Output of a DFT surrogate (not calculations)

Within ML-DFT (r2SCAN), monoclinic potassium aluminium tetrafluoride (KAlF₄) in #15 (at 300 K) is found to have a κ_lat without phonon-isotope scattering of 2.71 W m⁻¹ K⁻¹.

Within ML-DFT (r2SCAN), orthorhombic PdSn₈SiO₂₀ in #35 (temperature: 300) is found to have an isotopically pure average lattice thermal conductivity at 300 K (r2SCAN, BTE) of 19.1 W m⁻¹ K⁻¹.

Within ML-DFT (r2SCAN), orthorhombic ordered AlV₂AgTe₁.₅Se₃.₅ in #23 (temperature: 300) is found to have an isotopically pure average lattice thermal conductivity at 300 K (r2SCAN, BTE) of 1.56 W m⁻¹ K⁻¹.

orthorhombic Tm₂TeSe₂ in #71 (temperature: 300) was studied in ML-r2SCAN+rVV10, where its isotopically pure average lattice thermal conductivity at 300 K (r2SCAN, BTE) equals 4.5 W m⁻¹ K⁻¹.

rhombohedral yttrium orthoscandate (YScO₃) in #148 was studied in ML-DFT (r2SCAN), where its isotopically pure average lattice thermal conductivity at 300 K (r2SCAN, BTE) equals 9.5 W m⁻¹ K⁻¹.

orthorhombic Cu₂SiTe₃ in #36 was studied in ML-DFT (r2SCAN), where its isotopically pure average lattice thermal conductivity at 300 K (r2SCAN, BTE) equals 7.1 W m⁻¹ K⁻¹.

tetragonal zinc gold gallium selenide Zn₂AuGaSe₄ in #121 (temperature: 300) was studied in ML-r2SCAN+rVV10, where its isotopically pure average lattice thermal conductivity at 300 K (r2SCAN, BTE) equals 1.11 W m⁻¹ K⁻¹.

triclinic Ba₂Si₁₁B₂W₂N₁₀O₁₈ in #1 (at 300 K) was studied in ML-DFT (r2SCAN), where its κ_lat without phonon-isotope scattering equals 3.17 W m⁻¹ K⁻¹.

monoclinic lanthanum nickel silver oxide La₂Ni₃Ag₂O₉ in #4 (at 300 K) was studied in ML-r2SCAN+U, where its κ_lat without phonon-isotope scattering equals 3.7 W m⁻¹ K⁻¹.

Within ML-DFT (r2SCAN), rhombohedral potassium lutetium strontium sulfide KLuSr₄S₆ in #166 (temperature: 300) is found to have an isotopically pure average lattice thermal conductivity at 300 K (r2SCAN, BTE) of 5.2 W m⁻¹ K⁻¹.

monoclinic Ba₂Li₂U₂Be₃N₈ in #11 (temperature: 300) was studied in ML-DFT (r2SCAN), where its isotopically pure average lattice thermal conductivity at 300 K (r2SCAN, BTE) equals 4.0 W m⁻¹ K⁻¹.

Within ML-DFT (r2SCAN), trigonal copper manganese telluride Cu₂MnTe₂ in #164 (at 300 K) is found to have a κ_lat without phonon-isotope scattering of 1.25 W m⁻¹ K⁻¹.

monoclinic cobalt nickel cyclotetraphosphate (NiCoP₄O₁₂) in #15 (at 300 K) was studied in ML-r2SCAN+U, where its κ_lat without phonon-isotope scattering equals 1.87 W m⁻¹ K⁻¹.

Within ML-DFT (r2SCAN), monoclinic Ac₄N₂S₃ in #15 (at 300 K) is found to have a κ_lat without phonon-isotope scattering of 2.70 W m⁻¹ K⁻¹.

monoclinic TlSb₅PtF₂₀ in #4 (at 300 K) was studied in ML-DFT (r2SCAN), where its κ_lat without phonon-isotope scattering equals 0.40 W m⁻¹ K⁻¹.

Within ML-DFT (r2SCAN), hexagonal yttrium manganese aluminum sulfide Y₃MnAlS₇ in #173 (at 300 K) is found to have a κ_lat without phonon-isotope scattering of 1.81 W m⁻¹ K⁻¹.